Surrogate-model predictions

| Compound | Symmetry | Case | Functional | Remark | Result |
|---|---|---|---|---|---|
| cubic calcium fluoride | - | Al incorporated on the Ca sublattice next to P incorporated on the Ca sublattice | ML-predicted HSE06 hybrid DFT | shallow levels aren't counted | transition level above valence band (-3/-4) 9.1 eV |
| 3C-silicon carbide | F4̄3m | As incorporated on the C sublattice next to Ge incorporated on the Si sublattice | surrogate HSE06 hybrid DFT | - | binding energy (positive if they attract) (As_C(+1) + Ge_Si(0) → As_C–Ge_Si(+1)) -0.1 eV |